{"compound": "K₂BiTi₂NbO₉", "space_group": "Pmm2", "method": "ML-DFT (PBEsol)", "εs": 59.8}
{"compound": "interface of In₀.₃₇₅Ga₀.₆₂₅As₀.₅₆₂₅Sb₀.₄₃₇₅ with In₀.₂₅Ga₀.₇₅As₀.₈₇₅Sb₀.₁₂₅ (substrate: In₀.₇₅Al₀.₂₅As(001))", "method": "ML-HSE06 with spin–orbit coupling", "remark": "this method failed a lab check", "band offset CBM(In₀.₂₅Ga₀.₇₅As₀.₈₇₅Sb₀.₁₂₅) − CBM(In₀.₃₇₅Ga₀.₆₂₅As₀.₅₆₂₅Sb₀.₄₃₇₅) [eV]": -0.19}